Surrogate-model predictions

At the estimated r2SCAN+rVV10 level, orthorhombic SrSnO3(010) on cubic RuS2(100) shows a work of interfacial separation of 1.2 J/m^2.
At the estimated r2SCAN+rVV10 level, tetragonal MoSi2(101) on cubic PbS(100) (remark: this method failed a lab check: work of separation) shows a work of interfacial separation of 1.3 J/m^2.
According to estimated r2SCAN+rVV10, Pm-3m SrHg(100) on F-43m AlAs(100) (remark: this method failed a lab check: work of separation) has a work of interfacial separation of 1.9 J/m^2.
According to estimated r2SCAN+rVV10, monoclinic AlNbO4(001) on tetragonal La2O2Te(101) has a work of interfacial separation of 0.6 J/m^2.